monolayer SnS2 on Mo(111)
functional: ML-r²SCAN+rVV10
Wad (unrelaxed): 7.90 J/m2

W(110)/ZrS3 monolayer contact
functional: ML-r²SCAN+rVV10
Wad (unrelaxed): 4.91 J/m2

monolayer α-In2Se3 (octahedral In down) on PtTe2
functional: ML-r²SCAN+rVV10
Wad (unrelaxed): 0.35 J/m2

monolayer GaS on Pd(100)
functional: ML-r²SCAN+rVV10
Wad (unrelaxed): 1.33 J/m2

monolayer GaS on AuIn2(111)
functional: ML-r²SCAN+rVV10
Wad (unrelaxed): 0.28 J/m2

PtTe2/MoS2 monolayer contact
functional: ML-r²SCAN+rVV10
Wad (unrelaxed): 0.28 J/m2

IrO2(110)/Bi2Se3 monolayer contact
functional: ML-r²SCAN+rVV10
Wad (unrelaxed): 1.09 J/m2

monolayer WSSe (Se side down) on Al(110)
functional: ML-r²SCAN+rVV10
Wad (unrelaxed): 0.48 J/m2

monolayer PtS2 on NiSi2(110)
functional: ML-r²SCAN+rVV10
Wad (unrelaxed): 0.51 J/m2

VTe2/antimonene monolayer contact
functional: ML-r²SCAN+rVV10
Wad (unrelaxed): 0.24 J/m2

Ir(110)/TiS3 monolayer contact
functional: ML-r²SCAN+rVV10
Wad (unrelaxed): 3.06 J/m2

HfSiS/WSSe monolayer (S side down) contact
functional: ML-r²SCAN+rVV10
Wad (unrelaxed): 0.29 J/m2

monolayer BiOI on AuAl2(111)
functional: ML-r²SCAN+rVV10
Wad (unrelaxed): 0.34 J/m2

monolayer PtS2 on VN(100)
functional: ML-r²SCAN+rVV10
Wad (unrelaxed): 0.95 J/m2

Cu(111)/GeS monolayer contact
functional: ML-r²SCAN+rVV10
Wad (unrelaxed): 1.14 J/m2

Pd(110)/TiS3 monolayer contact
functional: ML-r²SCAN+rVV10
Wad (unrelaxed): 1.84 J/m2